Predictions of a model fitted to DFT for materials that may not exist

When NaNbBr6 (space group F-43m) is calculated with ML-r2SCAN+rVV10, the mean electron mass is 1.7 m_e. We ran ML-r2SCAN on CsKCa6Si2As2 (space group P2/m) and found that its mean electron mass is 0.5 m_e. When bismuth dissolved at low concentration in body-centered cubic Mo is calculated with ML-r2SCAN, the heat of solution from its element is 2.3 eV. We ran ML-HSE06 + SOC on the junction between InxAl1−xAs (x = 0.3125) and GaAs1−xPx (x = 0.9375) on a (110) GaAs substrate (remark: this method failed a lab check) and found that its hole barrier from the first layer into the second is 0.1 eV.